Estimated by a model fitted to DFT

[ML-predicted HSE06] wurtzite GaN (P63mc), nearest-neighbor pair of a Sc atom occupying a Ga site and a Ca atom occupying a Ga site (remark: shallow levels aren't counted): E(+1/0) − E_VBM = 0.07 eV
[ML-predicted HSE06] polar orthorhombic HfO2, first-neighbour pair formed by substitutional Na on the Hf site and a single Lu atom replacing Hf (remark: shallow levels aren't counted): location of ε(0/-1) above the valence band edge = 0.97 eV
[surrogate HSE06] GaSb-I, C on Sb's site next to Zn on Ga's site: binding energy (Fermi level at the conduction band's bottom) = -0.21 eV
[estimated r2SCAN] 3C-SiC, mobile interstitial P in charge state +3: kinetic barrier to long-range diffusion = 2.9 eV
[ML-r2SCAN] Ge (Fd-3m), Re migration by the vacancy mechanism, diamond-cubic, on Ge's site, paired with a vacancy of Ge, charge +1: migration barrier = 1.58 eV
[ML-estimated HSE06] bixbyite In2O3, Ba_In-Re_In pair: complex binding energy, Ba_In(-1) + Re_In(+4) → Ba_In–Re_In(+3) = 1.58 eV
[estimated HSE06] alpha-Al2O3, nearest-neighbour pair of a single Li interstitial and N substituting for O: energy released by the reaction N_O(0) + Li_i(+1) → N_O–Li_i(+1) = 0.15 eV
[ML-HSE06] zinc-blende GaAs (F-43m), Ca_Ga substitution paired with a Ni interstitial: binding energy (attraction positive) for Ca_Ga(-1) + Ni_i(+1) → Ca_Ga–Ni_i(0) = 0.53 eV
[estimated HSE06] TiO2, Si(i) in the 0 charge state, anatase: migration energy = 1.19 eV
[ML-HSE06] h-BN (P63/mmc), nearest-neighbour pair of Ge occupying one B site and the H interstitial (remark: shallow levels aren't counted): energy of the 0/-2 transition above the valence band top = 5.13 eV
[estimated HSE06] w-AlN, La_Al-P_N complex: charge-conserving binding energy for La_Al(0) + P_N(+1) → La_Al–P_N(+1) = 0.36 eV
[surrogate HSE06] hexagonal La2O3 (P-3m1), Fe_La substitutional defect in the first coordination shell of the Li-on-La substitution: binding energy of the complex formed via Fe_La(+1) + Li_La(0) → Fe_La–Li_La(+1) = 0.66 eV